# Values estimated by a neural network for real and hypothetical materials (not first-principles results)

Formula & Symmetry & Theory & Electronic permittivity \\
\hline
K₂TeO₃ & P-3 & ML-DFT-HSE06 & 2.64 \\
KGaP4O12 & C2/m & ML-DFT-HSE06 & 2.37 \\